Surrogate-model predictions

Q: What does surrogate HSE06 give for Ta at a site normally held by Zr adjacent to Li substituting for Hf in Hf0.5Zr0.5O2 in hafnia's polar orthorhombic form, with Hf and Zr in alternate (001) planes (remark: shallow levels aren't counted)?
A: The E(+2/+1) − E_VBM is 0.49 eV.

Q: What does estimated HSE06 give for a nearest-neighbor pair of interstitial manganese and tin at an aluminum site in α-Al2O3?
A: The energy released by the reaction Sn_Al(-1) + Mn_i(0) → Sn_Al–Mn_i(-1) is 0.86 eV.

Task: estimate the ML-HSE06 result for a complex of Ni in place of one Ti atom and an extra, interstitial F atom in anatase TiO2 (remark: shallow levels aren't counted).
Answer: ε(0/-1) − E_V 1.25 eV

Task: estimate the ML-HSE06 result for a Sb atom occupying a Si site beside S at a Si site in 4H-SiC (remark: shallow levels aren't counted).
Answer: position of the +3/+2 level above the VBM 1.34 eV

Task: estimate the ML-estimated HSE06 result for the Zn_i-Zn_i pair in wurtzite ZnO.
Answer: pair binding energy (Zn_i(+2) + Zn_i(+2) + 2 e⁻ → Zn_i–Zn_i(+2)) -0.53 eV

Task: estimate the surrogate HSE06 result for the complex formed by strontium replacing gallium and vanadium in an interstitial position in β-Ga₂O₃ in C2/m.
Answer: pairing energy for neutral defects (isolated defects minus complex) 3.73 eV

Q: What does estimated HSE06 give for a nearest-neighbor pair of a hydrogen interstitial and phosphorus on the oxygen site in m-ZrO2 (remark: shallow levels aren't counted)?
A: The location of ε(0/-2) above the valence band edge is 4.44 eV.

Task: estimate the ML-hybrid DFT (HSE06) result for Sn on the Si site next to vanadium in an interstitial position in quartz (SiO₂) in P3₂21, No. 154 (remark: shallow levels aren't counted).
Answer: donor level (+/0) below E_c 3.18 eV

Task: estimate the surrogate HSE06 result for the nearest-neighbour configuration of Co at an interstitial site and one Hf atom in place of a host Zn atom in ZnTe in F-43m (remark: shallow levels aren't counted).
Answer: transition level above valence band (+3/+1) 1 eV

Task: estimate the ML-predicted HSE06 result for Ti on the In sublattice and a single As atom replacing In side by side in zinc-blende InP.
Answer: E_B (neutral) 0.19 eV

Task: estimate the ML-r2SCAN result for the +2 state of Cr_int in BN in P63/mmc (hexagonal).
Answer: long-range migration barrier 0.45 eV

Task: estimate the ML-HSE06 result for Cd at an Y site next to Zn replacing an Y atom in cubic Y2O3 (remark: shallow levels aren't counted).
Answer: location of ε(-2/-4) above the valence band edge 5.58 eV